# Surrogate-model predictions for known or invented materials

According to ML-r²SCAN, the Ni2In3–Si(001) interface, with Sb segregated at the interface has an interface energy of 0.80 J/m².
At the ML model of a dielectric-dependent hybrid with spin–orbit coupling level, β-Ga0.75Al1.25O3/β-Ga1.5Al0.5O3 on a (−201) β-AlGaO3 substrate (remark: this method failed a lab check) shows a hole barrier from the first layer into the second of -0.27 eV.
According to ML-r2SCAN+rVV10, amorphous La53Al47 oxide (remark: a learned potential made the glass) has a formation energy of -3.52 eV/atom.
At the ML-HSE06 with spin–orbit coupling level, InAs0.125P0.875/In0.125Ga0.875As0.125Sb0.875 on InP(110) (remark: this method failed a lab check) shows a hole barrier from the first layer into the second of -1.18 eV.
According to ML-r²SCAN, the (110) surface of BaCa3Sc2Ta2O12 (Pn-3) has a surface energy of 1.46 J/m2.
According to ML-HSE06 with spin–orbit coupling, Al0.9375In0.0625N/ZnO on a (0001) ZnO substrate (remark: this method failed a lab check) has an electron barrier from the first layer into the second of -1.30 eV.
According to ML-r2SCAN, quasi-harmonic to first order, Mn3N4 (P2/m) has a mean linear thermal expansion at 300 K by r2SCAN of 7.7 10⁻⁶/K.
At the ML-HSE06 level, non-crystalline Si-Y-O (cation ratio Si:Y = 96:4) (remark: a learned potential made the glass) shows a predicted gap with tail states of 6.26 eV.
At the ML-r²SCAN level, Ag3ScY4 (#47) shows a shear modulus of 27.2 GPa.
At the ML-r²SCAN level, non-crystalline Al-Mg-Ta-Si-O (cation ratio Al:Mg:Ta:Si = 35:33:20:12) (remark: a learned potential made the glass) shows a formation energy of -3.01 eV/atom.
According to ML-r2SCAN with HSE06 band edges, In vacancy in In6As4S9 (P1) (remark: further charges may be stable) has a transition level above valence band (0/-1) of 0.14 eV.
At the ML-r2SCAN, quasi-harmonic to first order level, AlTaTi2C2 (#194) shows a mean linear thermal expansion at 300 K by r2SCAN of 6.2 10⁻⁶/K.